Estimates for ideal, clean interfaces

- Pt(110) (Fm-3m) on an Ag2SeO4(111) (Fddd) substrate: ML-r2SCAN+rVV10 (remark: this method failed a lab check: work of separation) ideal work of separation (W_sep) 1.81 J/m^2
- BP(110) (F-43m) on a BaBiO3(010) (C2/m) substrate: ML-r2SCAN+rVV10 ideal work of separation (W_sep) 1.98 J/m^2
- FeCo(110) (Pm-3m) on a LuMg(100) (Pm-3m) substrate: ML-r2SCAN+rVV10 ideal work of separation (W_sep) 3.41 J/m^2
- Im-3m Li(100) on P2/c InNbO4(010): ML-r2SCAN+rVV10 (remark: this method failed a lab check: work of separation) ideal work of separation (W_sep) 2.39 J/m^2